- LaZn2InAl [C2/m, no. 12]: ML-DFT-r2SCAN ε2 at 1 eV excluding the intraband (Drude) term 33.7
- Ta10Re4Ru3Pt11 [Pm-3n, no. 223]: ML-DFT-r2SCAN smallest eigenvalue of the unscreened plasma frequency tensor 2.13 eV
- Sr2KGe7 [P-4m2, no. 115]: ML-DFT-r2SCAN hyperbolic bandwidth 0.141 eV
- YZrSe [R-3m, no. 166], neutral missing selenium atom (v_{Se}): ML-DFT-r2SCAN M_tot(with vacancy) − M_tot(pristine) 0.002 μB
- MgInAlSiS6 [P31], at 300 K: ML-r2SCAN+rVV10 lattice thermal diffusivity αL 2.27 mm²/s
- In2Al2As2O9 [Pbam, no. 55]: ML-r2SCAN shifted to the HSE06 gap optical absorption edge at 1 μm⁻¹ (direct transitions only) 4.50 eV
- Mg2Pt4ZnRe [R-3m]: ML-DFT-r2SCAN worst-axis ρ0λ 15.1 ×10⁻¹⁶ Ω m²
- C4H6CuN3 [I-42d, no. 122]: ML-r2SCAN+rVV10 predicted change in band gap per unit volumetric strain 2.41 eV
- K2Co2O5 [Cmce, no. 64]: ML-DFT-HSE06 V/N 17.1 Å³/atom
- BaSi2O5(100) (Pnma) on top of Nd2O3(0001) (P-3m1): ML-r2SCAN+rVV10 with HSE06 band edges (remark: 4f levels left out) CBO (BaSi2O5 − Nd2O3) 0.71 eV
- Bi2Sn(PO4)2 [P-3, no. 147]: ML-DFT-r2SCAN me* along c 1.19 m0
- Mg3CdTe2S2 [C2/c, no. 15]: ML-DFT-r2SCAN E_bind of the hole polaron 55 meV
- Y3Sc2S7 [C2/m, no. 12]: ML-DFT-r2SCAN elastic constant C13 56 GPa
- Ba3Si2Ni2MoO12 [P42/mnm, no. 136]: ML-r2SCAN+U maximum on-site magnetic moment 1.71 μB
- Sr2Th2Ga5Sn4Pt8Au [P1]: ML-DFT-r2SCAN smallest eigenvalue of the unscreened plasma frequency tensor 1.98 eV
- CaY7Mg4Pd4 [C2/m, no. 12]: ML-DFT-r2SCAN worst-axis ρ0λ 31.3 ×10⁻¹⁶ Ω m²